Approximate values: calculated results with some random noise added.

[approximate DFT (r2SCAN)] The (2+/1+) level relative to the valence band maximum for Ge on Si's site next to S on C's site in 4H-SiC (P63mc) is about 1.92 eV.
Property: work of separation without relaxation; system: MoSi₂N₄ monolayer supported on Au(111); approximate r²SCAN+rVV10 value: 0.13 J/m².
The segregation energy E_seg from the bulk that approximate HSE06+SOC assigns to substitutional B on Si site 2 (2 Ti, 3 Ge and 2 Si neighbors) in the amorphous Ti₀.₅₀(Si,Ge)0.50 contact layer on Si₀.₅Ge₀.₅ (sample 1) is -0.61 eV.
Estimated activation energy of diffusion for Pd migration by the vacancy mechanism in Nb (Im-3m, bcc, on Nb's site, paired with a vacancy of Nb) (approximate DFT (r2SCAN)): 4.2 eV.
Within approximate PBE0, the (5+/3+) level relative to the valence band maximum for a Ga self-interstitial complexed with a S dopant on an O site in monoclinic Ga₂O₃ (remark: S_O–Ga_i(+5) may not be converged; S_O–Ga_i(+3) may not be converged) comes to about 1.61 eV.
For the VBO (BN − CaF₂) of hexagonal BN(0001) on fluorite CaF₂(111), approximate r²SCAN+rVV10 with HSE06 band edges yields 2.3 eV.
The approximate DFT (r2SCAN) number for the energy of the lowest-lying structure found with net charge -2 and pair distance 5.44 Å, referenced to the closest pair of an As dopant on a Te site complexed with an Ag dopant on a Cd site in zinc-blende CdTe (F-43m) is -0.12 eV.
Modelling a Ti dopant on a Hf site complexed with a Mg dopant on a Hf site in o-HfO₂ (Pca2₁) (remark: the host may rearrange around Mg_Hf–Ti_Hf(0); the host may rearrange around Mg_Hf(0)) with approximate hybrid DFT (HSE06), one finds that the binding energy (positive = bound) for neutral pair from neutral constituents is 1.1 eV.
The entry for Co migration by the interstitial mechanism in GaP (F-43m, zinc-blende, charge +1, unpaired electrons: 2) records the approximate DFT (r2SCAN) ΔEm for 3D migration as 0.08 eV.
Our approximate HSE06+SOC (Ansatz) estimate of the shift in the Schottky barrier for electrons for Al for Si in plane 2 (site 3, with 4 Si as neighbours) at a contact of amorphous Ni0.50Si0.50 on Si, sample 4 is 0.3 eV.
Question: For F_i at the Ge/Si(001) heterointerface (sheet concentration of 1.69×10¹⁴ atoms/cm²), what is the E(impurity at interface) − E(impurity in bulk Ge) in approximate hybrid DFT (HSE06)? Answer: about -0.14 eV.
Within the approximate DFT (r2SCAN) approximation, the E(impurity at interface) − E(impurity in bulk Ge) for Na as an interstitial at the interface of Ge on Si(111) (1.95×10¹⁴ per cm²) takes the value about 0.0 eV.
The approximate hybrid DFT (HSE06) E_seg (relative to bulk GaAs) for Sn substituting for Al or Ga at the AlAs/GaAs(001) interface (sheet concentration of 1.56×10¹⁴ atoms/cm²) is -0.1 eV.
